Surrogate-model predictions

Q: What does ML-predicted r2SCAN+rVV10 give for the cubic Si(110)/orthorhombic CaTiO3(100) interface?
A: The ideal work of separation (W_sep) is 1.88 J m⁻².

Q: What does ML-predicted r2SCAN+rVV10 give for the trigonal La2O3(0001)/orthorhombic Cu2CdSiSe4(010) interface?
A: The ideal work of separation (W_sep) is 0.67 J m⁻².

Q: What does ML-predicted r2SCAN+rVV10 give for the cubic Ti3AlC(100)/hexagonal LaSeF(10-14) interface (remark: this method failed a lab check: work of separation)?
A: The ideal work of separation (W_sep) is 1.69 J m⁻².

Task: estimate the ML-predicted r2SCAN+rVV10 result for the cubic Ni(111)/cubic Cs2TeCl6(100) interface (remark: this method failed a lab check: work of separation).
Answer: ideal work of separation (W_sep) 0.36 J m⁻²

Q: What does ML-predicted r2SCAN+rVV10 give for CuZn(110)/TiN(001) (remark: this method has passed no lab check, and failed one on pairs that react)?
A: The separation work is 1.65 J m⁻².

Task: estimate the ML-predicted r2SCAN+rVV10 result for Fm-3m ScAs(100) on Pnma TiSi(001).
Answer: ideal work of separation (W_sep) 1.33 J m⁻²

Task: estimate the ML-predicted r2SCAN+rVV10 result for Sc(0001)/SrO(110) (remark: this method failed a lab check: a work of adhesion's change between two substrates).
Answer: separation work 2.2 J m⁻²

Q: What does ML-predicted r2SCAN+rVV10 give for the cubic NaF(100)/tetragonal InGaSb2(001) [zincblende (100)] interface?
A: The ideal work of separation (W_sep) is 0.39 J m⁻².